Properties predicted by machine learning for materials that may not exist:

Calculations on La0.5Si0.41Ti0.09O1.75 glass with ML-r²SCAN (remark: a learned potential made the glass) yield a formation energy of -3.40 eV atom⁻¹.

Calculations on amorphous B58Ti18Nb16Hf8 oxide with ML-r²SCAN with HSE06's shift (remark: a learned potential made the glass; this method failed a lab check) yield an estimated Tauc gap of 4.43 eV.